Estimates, from a fitted model

# ML-estimated C_12 [GPa]; ML-estimated Debye temperature [K]
CrCdIr$_{2}$: 140 289
TiAl$_{12}$ (Fm$\bar{3}$m): 49 457
Ta$_{0.32}$Nb$_{0.68}$: 140 258
Fe0.76Mn0.24: 110 447
H$_{1.85}$Pd$_{0.15}$: 3.2 218
Ba$_{2}$YZn: 12 142
Al0.792Cr0.008Co6.32W0.88: 170 458
Tc$_{0.3}$Re$_{0.7}$: 260 416
HfTl0.5Ni2Sn0.5: 130 267